Estimates for ideal, clean interfaces

With ML-estimated r2SCAN+rVV10, we obtain for a Pt(100) (Fm3̄m)/FeS₂(100) (Pa3̄) junction (remark: this method failed a lab check: work of separation) a work of separation of 2.81 J m⁻².